Q: What does ML-r²SCAN+rVV10 give for monolayer phosphorene on Ir(111)?
A: The unrelaxed work of separation is 3.42 J/m².

Q: What does ML-r²SCAN+rVV10 give for monolayer SnSe2 on W(110)?
A: The unrelaxed work of separation is 6.30 J/m².

Task: estimate the ML-r²SCAN+rVV10 result for monolayer BiOI on RuAl(110).
Answer: unrelaxed work of separation 0.70 J/m²

Q: What does ML-r²SCAN+rVV10 give for Rh(110)/ML GaTe?
A: The unrelaxed work of separation is 1.67 J/m².